Estimates for ideal, clean interfaces

1. P4/mmm TaRu(101) on C2/m Ga2O3(100): estimated r2SCAN+rVV10 (remark: this method failed a lab check: work of separation) work of separation 2.01 J/m²